Machine-learning estimates, not calculations

formula, system, method, "binding energy E_b (Fermi level in the middle of the gap, positive if bound) [eV]"
4H-CSi, Cl–Au defect pair (Cl_{C}–Au_{C}), ML-predicted DFT-HSE06, 2.02